Estimated by a model fitted to DFT

Within estimated HSE06 hybrid DFT, Be on Zr's site next to S on O's site in monoclinic ZrO2 (space group P21/c) (remark: shallow levels aren't counted) is found to have an Ec − ε(0/2−) of 2.56 eV.
Li_Ge–K_Ge in α-quartz germanium(IV) oxide (space group P3121) was studied in estimated HSE06 hybrid DFT (remark: shallow levels aren't counted), where its Ec − ε(2−/3−) equals 1.49 eV.
N on C's site next to Zn on C's site in C (space group Fd-3m) was studied in ML-predicted HSE06 hybrid DFT (remark: shallow levels aren't counted), where its Ec − ε(0/−) equals 3.53 eV.
A complex of a Ga dopant on a B site and a Zn dopant on a B site in hexagonal BN was studied in surrogate HSE06 hybrid DFT (remark: shallow levels aren't counted), where its Ec − ε(+/0) equals 5.02 eV.
N_i–Cd_Ga in wurtzite gallium mononitride was studied in ML-HSE06 hybrid DFT (remark: shallow levels aren't counted), where its Ec − ε(0/−) equals 0.54 eV.
P on O's site next to interstitial H in rutile TiO2 (space group P42/mnm) was studied in surrogate HSE06 hybrid DFT (remark: shallow levels aren't counted), where its Ec − ε(6+/0) equals 1.34 eV.
Within estimated HSE06 hybrid DFT, Cl_i–As_N in sinoite (disilicon dinitride oxide) (remark: shallow levels aren't counted) is found to have an Ec − ε(−/3−) of 0.11 eV.
Within estimated HSE06 hybrid DFT, O_i–F_As in zinc-blende aluminium arsenide (remark: shallow levels aren't counted) is found to have an Ec − ε(0/2−) of 0.15 eV.